Surrogate-model predictions

α-Al₂O₃ in R3̄c, #167, chlorine–indium complex (Clᵢ–In(Al)) by estimated hybrid DFT (HSE06) -> binding energy (positive if they attract) (In_Al(0) + Cl_i(-1) → In_Al–Cl_i(-1)) 0.53 eV
monoclinic HfO2 in P21/c, Li on Hf's site next to Ta on Hf's site by estimated hybrid DFT (HSE06) -> binding energy (positive if they attract) (Li_Hf(-3) + Ta_Hf(0) → Li_Hf–Ta_Hf(-3)) 0.22 eV
zinc-blende GaAs in F-43m, Be on Ga's site next to Mo on Ga's site by surrogate hybrid DFT (HSE06) -> binding energy (positive if they attract) (Be_Ga(-1) + Mo_Ga(+1) → Be_Ga–Mo_Ga(0)) 0.31 eV
ZnTe, interstitial iron diffusion, q = +2 by ML-estimated DFT (r2SCAN) -> migration barrier 0.66 eV
beta-Ga₂O₃, copper–tin complex (Cuᵢ–Sn(Ga)) by ML-predicted hybrid DFT (HSE06) -> binding energy (positive if they attract) (Fermi level at the host's own trapped hole's level) -0.85 eV
alpha-quartz GeO₂ in P3₁21, #152, hydrogen–silver complex (Hᵢ–Ag(Ge)) by ML-estimated hybrid DFT (HSE06) (remark: shallow levels aren't counted) -> transition level above valence band (0/-1) 2.28 eV
m-ZrO₂, zirconium–chlorine complex (Zr(O)–Cl(O)) by ML-predicted hybrid DFT (HSE06) -> binding energy (positive if they attract) (Fermi level at the conduction band's bottom) 0.81 eV
monoclinic InGaZnO₄ in P2/m, #10, tantalum–cadmium complex (Ta(Zn)–Cd(Zn)), alloy with ordered site occupancy by surrogate hybrid DFT (HSE06) -> binding energy (positive if they attract) (Cd_Zn(0) + Ta_Zn(+2) → Cd_Zn–Ta_Zn(+2)) 0.14 eV
Si, sulfur–palladium complex (S(Si)–Pd(Si)) by ML-estimated hybrid DFT (HSE06) (remark: shallow levels aren't counted) -> transition level above valence band (+1/0) 0.67 eV
AlN, manganese–chlorine complex (Mn(Al)–Cl(N)) by estimated hybrid DFT (HSE06) -> binding energy (positive if they attract) (Cl_N(0) + Mn_Al(-1) → Cl_N–Mn_Al(-1)) 0.99 eV
4H-SiC in P6₃mc, #186, vacancy–zinc complex (Va(Si)–Zn(Si)) by estimated hybrid DFT (HSE06) (remark: shallow levels aren't counted) -> transition level above valence band (-3/-4) 3.08 eV
2H-WSe₂, tellurium–boron complex (Te(Se)–B(W)) by surrogate hybrid DFT (HSE06) -> binding energy (positive if they attract) (B_W(-2) + Te_Se(0) → B_W–Te_Se(-2)) 0.26 eV